Within ML-DFT-HSE06, an arsenic substitutional on oxygen in niobium oxide NbO4 (C2/c) (remark: further charges may be stable) is found to have a (0/−1) level relative to the valence band maximum of 2.17 eV. Within an ML model of a dielectric-dependent hybrid+SOC, the SrHfO3/CaZrO3 heterojunction, coherently strained to (001)-oriented SrZr0.25Ti0.75O3 (remark: this method failed a lab check) is found to have a VBO (SrHfO3 relative to CaZrO3) of -0.05 eV. Within an ML model of the study of adsorption in HSE06 (starting from r2SCAN's structures), the BaSe6O12 (001) surface (P4/n) is found to have an energy of adsorption of CO from the Heyd–Scuseria–Ernzerhof (HSE06) functional of -0.19 eV. As8O3 (R-3m) was studied in ML-r2SCAN+rVV10, where its estimated band gap equals 0.32 eV. CuPd(110) on LiTaO3(11−20) (lithium niobate structure) was studied in ML-r2SCAN+rVV10 with HSE06 band edges, where its n-type Schottky barrier height equals 1.70 eV. intermetallic YCu5Ga2 (Immm) was studied in ML-DFT-HSE06, where its estimated band gap equals 0.00 eV. a-SiN (atomic ratio Si:N = 20:80) was studied in ML-r2SCAN+rVV10 (remark: a learned potential made the glass), where its elastic modulus (E) equals 116 GPa. Within ML-DFT-r2SCAN, MoSn15Ge8Si7As (P1) is found to have an estimated band gap of 0.00 eV. Vacancy-mediated scandium self-diffusion in scandium tin telluride Sc5Sn2Te2 (Cmce) (path: the easiest) was studied in ML-r2SCAN on a learned potential's paths, where its migration energy barrier equals 1.40 eV. Within ML-r2SCAN+rVV10, the iridium nickel carbide Ir3Ni3C (Cm) is found to have an estimated band gap of 0.00 eV. AgSc(CO3)2 (R-3) was studied in ML-DFT-r2SCAN (remark: without LO-TO splitting), where its highest Γ-point phonon frequency equals 1474 1/cm. Within ML-r2SCAN+rVV10 with HSE06 band edges, In(101) on top of NaF(110) is found to have an n-type Schottky barrier height of 2.86 eV. A (310) slab of scandium zirconium silicide Sc2Zr3Si4 (Cmmm) was studied in ML-DFT-r2SCAN, where its work function φ equals 3.75 eV. the titanium tantalum carbide Ti3Ta4C7 (P1) was studied in ML-DFT-HSE06, where its estimated band gap equals 0.00 eV. intermetallic VMn5Co6 (Cmmm) was studied in ML-DFT-r2SCAN, where its estimated band gap equals 0.00 eV. Within ML-DFT-r2SCAN, the SiO2–crystalline TiW interface (remark: a learned potential made the glass; this method failed a lab check) is found to have an effective metal work function of 4.03 eV.